Machine-learning estimates, not calculations

cubic NdSe(100)/orthorhombic Li₃PO₄(101) junction by ML-predicted r²SCAN+rVV10 (remark: this method failed a lab check: work of separation) -> work of separation 0.84 J/m²
cubic SrTl(100)/hexagonal Ti₃AlC₂(0001) junction by ML-predicted r²SCAN+rVV10 -> work of separation 2.63 J/m²
orthorhombic AgCu₂PS₄(010)/tetragonal BiOBr(001) junction by ML-predicted r²SCAN+rVV10 -> work of separation 0.26 J/m²
cubic TaIr₃(110)/hexagonal ZrTe(101̄0) junction by ML-predicted r²SCAN+rVV10 -> work of separation 2.6 J/m²
Fm-3m NbN(100) on I-42m Cu2CdGeTe4(001) by ML-predicted r²SCAN+rVV10 (remark: this method failed a lab check: work of separation) -> work of separation 1.13 J/m²
cubic Pd(110)/cubic Ag₂MoO₄(110) junction by ML-predicted r²SCAN+rVV10 (remark: this method failed a lab check: work of separation) -> work of separation 1.95 J/m²
rhombohedral Te₄O₉(0001)/tetragonal Ca₄As₂O(101) junction by ML-predicted r²SCAN+rVV10 -> work of separation 0.98 J/m²
tetragonal MoO₂(100)/cubic TiIr₃(111) junction by ML-predicted r²SCAN+rVV10 -> work of separation 2.76 J/m²
Im-3m W(110) on Pm-3n Nb3Sn(110) by ML-predicted r²SCAN+rVV10 -> work of separation 4.98 J/m²
P-4m2 Ga2AsP(112) [zincblende (110)] on F-43m AlSb(110) by ML-predicted r²SCAN+rVV10 -> work of separation 0.8 J/m²
cubic Nb₃Pt(110)/tetragonal Mo₂N(001) junction by ML-predicted r²SCAN+rVV10 -> work of separation 4.26 J/m²
cubic Cu(110)/tetragonal Zr₅Te₄(100) junction by ML-predicted r²SCAN+rVV10 -> work of separation 1.11 J/m²
Pbam Ca2SnO4(010) on Pnnm OsSb2(110) by ML-predicted r²SCAN+rVV10 -> work of separation 1.03 J/m²
Fd-3m MgCu2(110) on P-6m2 NbN(10-10) by ML-predicted r²SCAN+rVV10 -> work of separation 2.17 J/m²
cubic PtIn₂(111)/cubic CaF₂(110) junction by ML-predicted r²SCAN+rVV10 (remark: this method failed a lab check: work of separation) -> work of separation 0.62 J/m²
tetragonal La₂BiO₂(101)/rhombohedral Ti₅Al₂C₃(0001) junction by ML-predicted r²SCAN+rVV10 -> work of separation 2.67 J/m²
tetragonal SnO(001)/tetragonal LiOH(001) junction by ML-predicted r²SCAN+rVV10 -> work of separation 0.17 J/m²
cubic BaNbO₃(110)/orthorhombic LiC(101) junction by ML-predicted r²SCAN+rVV10 (remark: this method failed a lab check: work of separation) -> work of separation 1.29 J/m²
rhombohedral PdCoO₂(011̄5)/hexagonal Pm(0001) junction by ML-predicted r²SCAN+rVV10 -> work of separation 4.12 J/m²
tetragonal MoO₂(101)/hexagonal Ti₃Al(0001) junction by ML-predicted r²SCAN+rVV10 -> work of separation 4.39 J/m²
Cmc21 SrBi2Ta2O9(100) on Ibam SiS2(010) by ML-predicted r²SCAN+rVV10 -> work of separation 0.34 J/m²
Fm-3m ZrO2(110) on Pca21 HfO2(110) by ML-predicted r²SCAN+rVV10 -> work of separation 3.76 J/m²
P63/mmc Ta4AlC3(0001) on I4/mmm MoSi2(110) by ML-predicted r²SCAN+rVV10 -> work of separation 4.92 J/m²
tetragonal Hf₃Si₂(111)/tetragonal CsAgO(101) junction by ML-predicted r²SCAN+rVV10 (remark: this method failed a lab check: work of separation) -> work of separation 1.81 J/m²